Values estimated by a neural network for known or invented materials

We ran ML-r²SCAN+U+rVV10 shifted to the HSE06 gap on monoclinic FeHCO3 (space group C2/c) and found that its static electronic birefringence is 0.27.